Estimated by a model fitted to DFT

## 4H-SiC (P63mc), Cd on C's site next to vanadium (V, which isn't a vacancy) on Si's site
surrogate HSE results
binding energy (positive if they attract) (Cd_C(+1) + vanadium_Si(+1) → Cd_C–vanadium_Si(+2)): 1.08 eV

## wurtzite GaN (#186), Y_Ga–Ga_i center
surrogate HSE results
binding energy (positive if they attract) (Fermi level at mid-gap): 1 eV

## alpha-quartz SiO2, V_Si–N_i center
ML-HSE results
binding energy (positive if they attract) (v_Si(-4) + N_i(-1) → v_Si–N_i(-5)): -1.51 eV

## α-Al2O3 (R-3c), As on O's site next to Y on Al's site
ML-predicted HSE results
binding energy (positive if they attract) (As_O(+3) + Y_Al(0) → As_O–Y_Al(+3)): 0.97 eV

## monoclinic ZrO2 (#14), Be_Zr–Mo_Zr center
ML-estimated HSE results
binding energy (positive if they attract) (Fermi level at mid-gap): 1.24 eV

## beta-Ga2O3, Li_i–O_i center
ML-HSE results
binding energy (positive if they attract) (Li_i(+1) + O_i(0) → Li_i–O_i(+1)): 0.31 eV

## polar orthorhombic HfO2 (#29), Sn_Hf–W_Hf center
ML-HSE results
binding energy (positive if they attract) (Sn_Hf(-2) + W_Hf(-6) → Sn_Hf–W_Hf(-8)): -0.99 eV

## α-quartz GeO2 (#152), C_Ge–Co_i center
estimated HSE results
binding energy (positive if they attract) (between neutral defects): 1.23 eV

## zinc-blende GaP (#216), Zn_Ga–O_i center
ML-HSE results
binding energy (positive if they attract) (Zn_Ga(-1) + O_i(0) → Zn_Ga–O_i(-1)): 0.03 eV

## wurtzite AlN (#186), Ga_Al–Cr_i center
ML-predicted HSE results
binding energy (positive if they attract) (Ga_Al(0) + Cr_i(+2) → Ga_Al–Cr_i(+2)): 0.08 eV

## diamond-cubic Ge (Fd-3m), Te on Ge's site next to a vacancy of Ge
ML-predicted HSE results
binding energy (positive if they attract) (Te_Ge(+2) + v_Ge(-1) → Te_Ge–v_Ge(+1)): 1.75 eV

## HfZrO4 (#7), Zn_Hf–O_i center, modeled as an ordered alloy
ML-estimated HSE results
binding energy (positive if they attract) (Zn_Hf(-4) + O_i(-2) → Zn_Hf–O_i(-6)): -0.19 eV

## zinc-blende InP (F-43m), B on In's site next to K on In's site
estimated HSE results
binding energy (positive if they attract) (B_In(0) + K_In(-1) → B_In–K_In(-1)): 0.66 eV

## diamond cubic Si (#227), B_Si–Ga_Si center
surrogate HSE results
binding energy (positive if they attract) (B_Si(-1) + Ga_Si(-1) + h⁺ → B_Si–Ga_Si(-1)): -0.02 eV

## InGaZnO4 (#10), Be_Ga–Zn_Ga center, modeled as an ordered alloy
ML-predicted HSE results
binding energy (positive if they attract) (Be_Ga(+1) + Zn_Ga(0) → Be_Ga–Zn_Ga(+1)): 0.51 eV

## cubic In2O3, B_In–F_O center
surrogate HSE results
binding energy (positive if they attract) (B_In(0) + F_O(+1) → B_In–F_O(+1)): 0.62 eV

## anatase TiO2, Ca_Ti–Mn_Ti center
ML-estimated HSE results
binding energy (positive if they attract) (Ca_Ti(0) + Mn_Ti(+2) → Ca_Ti–Mn_Ti(+2)): 0.25 eV

## Si2N2O (Cmc21), Ca on Si's site next to Cl on O's site
estimated HSE results
binding energy (positive if they attract) (Fermi level at the valence band's top): 1.01 eV

## 2H-WS2, V_W–Be_i center
ML-HSE results
binding energy (positive if they attract) (Fermi level at the valence band's top): 1.76 eV

## cuprite (Cu2O), Ga_O–Cl_i center
ML-predicted HSE results
binding energy (positive if they attract) (Fermi level at the conduction band's bottom): 0.12 eV